Predictions of a model fitted to DFT for possibly hypothetical materials (not calculations).

crystal, symmetry, method, total (electronic + ionic) dielectric constant
CrSiF6·4H2O, P21/c, ML-r2SCAN+U+rVV10 and HSE06, 4.91
MgSc2Al2Se6S, I-4, ML-r2SCAN, 12.1
Li6Ga5N7 (lithium gallium nitride), R3m, ML-r2SCAN, 13.6
Sr2BiCu2ScO7, Ima2, ML-r2SCAN and HSE06, 17.8
Na4LaCe3S8, R-3m, ML-r2SCAN and r2SCAN+rVV10, 13.4
GdSbGaAlO6, P-1, ML-HSE06, 18.4
ordered Cs0.5Rb0.5CuCl3, P1, ML-r2SCAN+rVV10 and HSE06, 6.55
C10H10N6O, C2/c, ML-HSE06, 4.00
ZrSnGeO6, P321, ML-r2SCAN+U and HSE06, 17.3
BaHf14Ni7Ge2O40, P3, ML-r2SCAN+U and HSE06, 17.2
Bi2Sn2Te5, R3m, ML-r2SCAN and r2SCAN+rVV10, 93
C2H5Cd2N5O8S2, P-1, ML-r2SCAN, 5.91
BaBiScHfTe6, Pc, ML-HSEsol, 28.5
ThMnPo2Te, R3m, ML-r2SCAN, 19.1
BiScO4 (bismuth scandium oxide), P2/c, ML-r2SCAN, 17.7
Gd2Ir2O5(IrO3)2, P21/c, ML-r2SCANh, 18.0
K6BaNaBS6, Ibam, ML-r2SCAN and r2SCAN+rVV10, 7.5
Li2NiMn3O8 (lithium nickel manganese oxide), P4332, ML-r2SCAN+U+rVV10 and HSE06, 10.6
MgBeTe2, Pc, ML-r2SCAN, 8.1
ZnRhAlO4 (zinc rhodium aluminum oxide), Cmcm, ML-HSE06, 9.3
CuTi3V2(PO4)6, P1, ML-r2SCAN+U and HSE06, 9.7
KCu2TaSe4, Ama2, ML-r2SCAN and r2SCAN+rVV10, 9.1
RuP3Se9, P-1, ML-r2SCAN and HSE06, 9.4
Rb3AsSe3, R3m, ML-r2SCAN and r2SCAN+rVV10, 6.6
CaInScS4 (calcium indium scandium sulfide), Cmcm, ML-r2SCAN, 13.5
RbVF3 (rubidium vanadium fluoride), Pm-3m, ML-r2SCAN+U and HSE06, 5.67
La2PrSi4Ge2N11, C2/m, ML-r2SCAN, 17.1
K5B2Ir3F35, Pnma, ML-PBEsol+U, 5.70
Sr4LuSnSb3O15, P21/c, "ML-r2SCAN+U, with HSE06's ε∞", 16.0
LaOF (lanthanum oxyfluoride), P4/nmm, ML-r2SCAN, 14.7
Tl2S3 (thallic sulfide), Cmc21, ML-r2SCAN and r2SCAN+rVV10, 27.5
Ga4WSO12, Cm, "ML-r2SCAN, with HSE06's ε∞", 14.9